Machine-learning estimates, not calculations

formula, space group, case, method, result
HfZrO4, Pc, "extra, interstitial oxygen atom beside silicon at an oxygen site, an ordered alloy", ML-estimated HSE06, equilibrium binding energy at mid-gap 3.53 eV
rock-salt MgO, -, lanthanum at a magnesium site paired with magnesium on the oxygen site, ML-HSE06, binding energy (positive if they attract) (La_Mg(+1) + Mg_O(+4) → La_Mg–Mg_O(+5)) -1.18 eV
monoclinic HfO2, P21/c, Li at a Hf site paired with a vacancy on the Hf site, surrogate HSE06, fixed-charge binding energy for Li_Hf(-3) + v_Hf(-1) → Li_Hf–v_Hf(-4) 0.49 eV
monoclinic Ga2O3, -, Mo in place of one Ga atom next to a missing O atom, surrogate HSE06, binding energy with the Fermi level at the host's own trapped hole's level -1.85 eV
hexagonal La2O3, -, one S atom in place of a host O atom adjacent to Zn substituting for La, ML-estimated HSE06, fixed-charge binding energy (q = -1) 1.25 eV
c-In2O3, -, Al in place of one In atom paired with Ta on the In site, ML-HSE06, pair binding energy at total charge +2 0.11 eV
wurtzite ZnO, -, Si occupying one O site next to an extra N atom between lattice sites, ML-HSE06, binding energy of the complex formed via Si_O(+4) + N_i(+1) → Si_O–N_i(+5) 2.5 eV
"crystalline InGaZnO4, with Ga and Zn ordered in rows", -, Re_Zn substitutional defect adjacent to one Sn atom in place of a host In atom, estimated HSE06, binding energy (positive if they attract) (between neutral defects) -0.34 eV
zinc-blende SiGe, F-43m, "complex of Al on the Ge site and a vacant Ge site, an ordered alloy", ML-estimated HSE06, fixed-charge binding energy for Al_Ge(-1) + v_Ge(0) + h⁺ → Al_Ge–v_Ge(0) 0.66 eV
C-type Sc2O3, -, nearest-neighbour pair of the O monovacancy and one Mn atom in an interstitial position, ML-HSE06, charge-neutral pair binding energy 0.99 eV
diamond (carbon), -, substitutional vanadium atom adjacent to a substitutional S atom, ML-estimated HSE06, binding energy E_b for E_F at the CBM (> 0 is attractive) 1.81 eV
2H-MoS2, P63/mmc, substitutional C on the Mo sublattice next to Zr in place of one Mo atom, ML-estimated HSE06, binding energy when E_F lies at mid-gap 0.24 eV
wurtzite GaN, P63mc, single Li interstitial paired with substitutional I on the N site at nearest-neighbour distance, ML-estimated HSE06, binding energy at E_F = the conduction band's bottom 0.33 eV
m-ZrO2, -, nearest-neighbor pair of interstitial Na and C on the O site, ML-HSE06, neutral complex dissociation energy 2.58 eV
orthorhombic Si2N2O, -, As on Si's site next to Mo on Si's site, estimated HSE06, complex binding energy for total charge -1 0.62 eV
wurtzite AlN, -, Nb on Al's site next to Sn on Al's site, ML-predicted HSE06, binding energy (Fermi level at the valence band's top) -1.02 eV
BN, F-43m, Si-on-B substitution and substitutional Mo on the B site side by side, estimated HSE06, binding energy for Mo_B(-1) + Si_B(+1) → Mo_B–Si_B(0) 1.26 eV
zircon (ZrSiO4), -, Be on the Zr site paired with Na at a Zr site, estimated HSE06, E_B (neutral) 1.66 eV
cubic Y2O3, Ia-3, Ga_Y-Ti_Y pair, ML-predicted HSE06, binding energy for Ga_Y(0) + Ti_Y(-1) → Ga_Y–Ti_Y(-1) 0.44 eV
rhombohedral perovskite LaAlO3, -, Hf on Al's site next to interstitial Ni, estimated HSE06, binding energy (positive if they attract) (Hf_Al(+1) + Ni_i(0) → Hf_Al–Ni_i(+1)) 0.23 eV
4H-SiC, -, Mn at an interstitial site next to one Ge atom in place of a host Si atom, surrogate HSE06, reaction energy gain for Ge_Si(0) + Mn_i(+2) → Ge_Si–Mn_i(+2) -0.05 eV
diamond cubic Si, -, N interstitial directly beside Au on the Si sublattice, ML-predicted HSE06, binding energy (positive if they attract) (Fermi level at the conduction band's bottom) 1.13 eV
litharge-type SnO, -, C on Sn's site next to N on O's site, estimated HSE06, binding energy (positive if they attract) (Fermi level at the valence band's top) 1.2 eV
zinc-blende CdTe, F-43m, complex of O on the Te sublattice and O at a site normally held by Te at nearest-neighbour separation, ML-estimated HSE06, "energy lowering upon pairing, O_Te(0) + O_Te(0) → O_Te–O_Te(0) 0.16 eV"